Learned estimates of DFT results for materials that may not exist (not simulated directly):

## glassy Al0.94Mg0.06O0.616N0.569
ML-DFT-r2SCAN results
remark: a learned potential made the glass
zero-frequency dielectric constant: 9.4